Rough figures, taken from calculations and perturbed at random

Crystal & Symmetry & Case & Theory & Remark & Result \\
\hline
4H-SiC & P63mc & Be on Si's site next to interstitial F & approximate HSE06 & Be_Si–F_i can rearrange into a lower defect & energy gain upon Be_Si(-2) + F_i(+1) → Be_Si–F_i(-1) 2.58 eV \\
HfZrO4 & Pc & N on O's site next to Ti on Hf's site, an ordered alloy & approximate HSE06 & - & pair binding energy (N_O(-1) + Ti_Hf(0) → N_O–Ti_Hf(-1)) 0.31 eV \\
monoclinic HfO2 & P21/c & In replacing a Hf atom paired with a Sr_Hf substitution & approximate HSE06 & the host may rearrange around In_Hf–Sr_Hf(0); the host may rearrange around Sr_Hf(+1) & defect-pair binding energy for In_Hf(-1) + Sr_Hf(+1) → In_Hf–Sr_Hf(0) 0.88 eV \\
zinc-blende CdTe & - & vacancy on the Te sublattice and a vacancy left by a missing Te atom side by side & approximate HSE06 & - & association energy for v_Te(0) + v_Te(0) → v_Te–v_Te(0) 0.86 eV \\
bixbyite In2O3 & - & single In vacancy and the O monovacancy on neighbouring sites & approximate HSE06 & - & binding energy (positive if they attract) (Fermi level at the conduction band's bottom) 3.23 eV \\
α-quartz SiO2 & - & Hf on Si's site next to P on Si's site & approximate HSE06 & - & fixed-charge binding energy (q = +1) 0.12 eV \\
β-Ga2O3 & - & Be substituting for Ga and the Ge_Ga substitutional defect side by side & approximate HSE06 & - & binding energy in the neutral charge state 3.66 eV \\
α-Al2O3 & - & complex of a Ga_Al substitution and a hydrogen interstitial & approximate HSE06 & Ga_Al–H_i(-3) has rearranged away from the named sites; some electrons of Ga_Al–H_i(-3) may be the host's own; some electrons of Ga_Al(-2) may be the host's own & stabilization energy of the pair in Ga_Al(-2) + H_i(-1) → Ga_Al–H_i(-3) -0.57 eV \\
zinc-blende ZnSe & - & In atom occupying a Zn site next to a H interstitial & approximate HSE06 & - & binding energy at E_F = the conduction band's bottom 0.45 eV \\
zinc-blende InP & - & P on the In site next to a Zn_In substitution & approximate HSE06 & - & binding energy (Fermi level at the valence band's top) 0.47 eV \\